Rough figures, taken from calculations and perturbed at random.

Approximate HSE06 + spin-orbit coupling | As for Si in plane 5 (site 8, with 4 Si as neighbours) at a contact of amorphous Ti0.50Si0.50 on Si, wide sample 1 | change in electron barrier height (ΔΦB,n) | about -0.38 eV
The approximate HSE06 + spin-orbit coupling result for the change in electron barrier height (ΔΦB,n) of C_Si at the a-Ti0.62(Si,Ge)0.38/Si0.5Ge0.5 contact (sample 1, plane 2, site 1, neighbours: 2 Ge, 2 Si) is about 0.03 eV.
Note that the approximate r2SCAN (Ansatz, on VASP's structure, k points: 4) change in electron barrier height (ΔΦB,n) for sample 5 of the contact of amorphous Ti0.50Si0.50 on silicon with Si replaced by B at plane 3, site 1 (4 Si neighbours) is 0.3 eV.
Approximate r2SCAN (VASP, relaxed) | Sb for Si in plane 5 (site 8, with 4 Si as neighbours) at a contact of amorphous Ti0.50Si0.50 on Si, wide sample 1 | change in electron barrier height (ΔΦB,n) | about -0.32 eV
The approximate r2SCAN (VASP, relaxed) data give the change in electron barrier height (ΔΦB,n) for sample 1 of the contact of amorphous Ti0.50Si0.50 on silicon with Si replaced by As at plane 4, site 1 (4 Si neighbours) as about -0.48 eV.
